Estimated by a model fitted to DFT

1. Mn2Au (110)/TmN (100): estimated r2SCAN+rVV10 (remark: this method failed a lab check: work of separation) work of interfacial separation 1.77 J/m²
2. TaB2 (0001)/NbAs (001): estimated r2SCAN+rVV10 work of interfacial separation 5.05 J/m²
3. Sr (10-11)/CaF2 (111): estimated r2SCAN+rVV10 (remark: this method failed a lab check: work of separation) work of interfacial separation 0.35 J/m²
4. SiS2 (010)/NaN3 (01-12): estimated r2SCAN+rVV10 work of interfacial separation 0.21 J/m²